Surrogate-model predictions

crystal & functional & remark & work of separation [J/m²] \\
\hline
Cr$_5$B$_3$(112) (I4/mcm) grown on CuMnAs(100) (P4/nmm) & surrogate r²SCAN+rVV10 & - & 4.06 \\
KMgF$_3$(110)/Ag(001) interface & surrogate r²SCAN+rVV10 & this method failed a lab check: a work of adhesion's change between two substrates & 0.46 \\
ScB$_2$(11$\bar{2}$0) (P6/mmm) grown on HfO$_2$(100) (Pca2$_1$) & surrogate r²SCAN+rVV10 & this method failed a lab check: work of separation & 2 \\
P63/mmc VP(10-10) on P63/mmc Ti2GaN(0001) & surrogate r²SCAN+rVV10 & - & 3.92 \\
Cu(111) (Fm$\bar{3}$m) grown on ScPd$_3$(100) (Pm$\bar{3}$m) & surrogate r²SCAN+rVV10 & - & 3.4 \\
Pm-3m TiRu(110) on I4/m CsAgO(110) & surrogate r²SCAN+rVV10 & this method failed a lab check: work of separation & 1.36 \\
CuAl$_2$(110) (I4/mcm) grown on ZrB$_2$(10$\bar{1}$1) (P6/mmm) & surrogate r²SCAN+rVV10 & - & 2.68 \\
Cr(111) (Im$\bar{3}$m) grown on V$_6$Si$_5$(110) (Ibam) & surrogate r²SCAN+rVV10 & - & 4.11 \\
YSi(010) (Cmcm) grown on InF$_3$(10$\bar{1}$4) (R$\bar{3}$c) & surrogate r²SCAN+rVV10 & this method failed a lab check: work of separation & 3.18 \\
P3121 Se(10-10) on P-3c1 Mg4Nb2O9(0001) & surrogate r²SCAN+rVV10 & - & 0.52 \\
Os(0001) (P6$_3$/mmc) grown on Pd$_2$Si(10$\bar{1}$0) (P$\bar{6}$2m) & surrogate r²SCAN+rVV10 & - & 4.08 \\
Na$_2$S$_5$(110) (Pnma) grown on LaLuO$_3$(001) (Pnma) & surrogate r²SCAN+rVV10 & - & 0.79 \\
Ir(111) (Fm$\bar{3}$m) grown on NdCd(111) (Pm$\bar{3}$m) & surrogate r²SCAN+rVV10 & - & 3.82 \\
Pt$_2$Si(100) (I4/mmm) grown on TiB$_2$(0001) (P6/mmm) & surrogate r²SCAN+rVV10 & - & 5.03 \\
Fm-3m Th(100) on Fm-3m Rh2P(100) & surrogate r²SCAN+rVV10 & - & 4.64 \\
R-3m KPrO2(10-14) on R-3m BaTiF6(10-10) & surrogate r²SCAN+rVV10 & - & 0.65 \\
Cr$_3$C(011) (Pnma) grown on PdSi(101) (Pnma) & surrogate r²SCAN+rVV10 & - & 3.5 \\
Nb$_5$N$_6$(0001) (P6$_3$/mcm) grown on TbHg(110) (Pm$\bar{3}$m) & surrogate r²SCAN+rVV10 & - & 2.54 \\
TiSe(10$\bar{1}$0) (P6$_3$/mmc) grown on Ti$_2$AlN(0001) (P6$_3$/mmc) & surrogate r²SCAN+rVV10 & - & 2.9 \\
Pb(111) on Ta2B(101) (CuAl2 structure) & surrogate r²SCAN+rVV10 & this method has passed no lab check, and failed one on pairs that react & 2.36 \\
LiAlSi(100) (F$\bar{4}$3m) grown on GaAs(100) (F$\bar{4}$3m) & surrogate r²SCAN+rVV10 & - & 3.38 \\
Pb$_3$O$_4$(110) (Pbam) grown on BaF$_2$(110) (Fm$\bar{3}$m) & surrogate r²SCAN+rVV10 & - & 0.38 \\
BaSnO$_3$(110) (Pm$\bar{3}$m) grown on RuSe$_2$(100) (Pa$\bar{3}$) & surrogate r²SCAN+rVV10 & - & 1.05 \\
Cr$_3$C$_2$(100) (Pnma) grown on AgLaOS(001) (P4/nmm) & surrogate r²SCAN+rVV10 & this method failed a lab check: work of separation & 2.33 \\